Machine-learning estimates

orthorhombic Ba₂CaBi₂ (space group Cmc2₁, no. 36), K dopant on a Ba site, Δμ at the growth limit of lowest defect ΔH_f by ML-r2SCAN+rVV10 with HSE06 band edges (remark: further charges may be stable) → formation energy ΔE_f with the Fermi level at the center of the bandgap 0.69 eV
olivine-type Ca₂SiS₄, La dopant on a Ca site, Δμ at the growth limit of lowest defect ΔH_f by ML-r2SCAN with HSE06 band edges (remark: further charges may be stable) → formation energy ΔE_f with the Fermi level at the center of the bandgap 0.30 eV
orthorhombic Ca₃Ga₄O₉ (space group Cmm2, no. 35), Zn interstitial by an ML model of the study of a defect (r2SCAN, against HSE06's band edges, with one trapped carrier's self-interaction removed) (remark: further charges may be stable) → E_f(defect) at E_F = (E_V + E_C)/2 for the most favorable chemical potentials -0.25 eV
AgSbO3 (space group Fd-3m), interstitial Ag, in the growth that favours it most by ML-r2SCAN with HSE06 band edges (remark: further charges may be stable) → formation energy ΔE_f with the Fermi level at the center of the bandgap 1.48 eV